compound	theory	ΔG_seg at grain boundaries [eV]
Au solute in Cu at 850 K	ML-r²SCAN	-0.32
Tl in Al at 550 K	ML-r²SCAN	-0.76
Be solute in Au at 450 K	ML-r²SCAN	-0.52
Mg solute in Ag at 450 K	ML-r²SCAN	-0.15
Ca solute in Pd at 600 K	ML-r²SCAN	-0.56
As solute in Ir at 800 K	ML-r²SCAN	-1.09
H solute in Ni at 650 K	ML-r²SCAN	-0.28
Pd solute in Ir at 850 K	ML-r²SCAN	-0.33
Sr solute in Co at 550 K	ML-r²SCAN	-2.00
As in Ni at 900 K	ML-r²SCAN	-0.61
N in Au at 600 K	ML-r²SCAN	-0.33
Cl solute in Al at 600 K	ML-r²SCAN	-1.41
Zr solute in Pt at 450 K	ML-r²SCAN	-0.23
La solute in Pt at 500 K	ML-r²SCAN	-1.42
Ga solute in Au at 400 K	ML-r²SCAN	-0.29
B solute in Ti at 500 K	ML-r²SCAN	-0.42
La solute in Ni at 650 K	ML-r²SCAN	-2.20
Te solute in Al at 700 K	ML-r²SCAN	-1.08
In in Au at 800 K	ML-r²SCAN	-0.24
La solute in Ag at 850 K	ML-r²SCAN	-0.88
Tl solute in Ni at 650 K	ML-r²SCAN	-0.97
Sn solute in Ag at 700 K	ML-r²SCAN	-0.14
Mn solute in Pd at 600 K	ML-r²SCAN	-0.01
Cd solute in W at 850 K	ML-r²SCAN	-1.42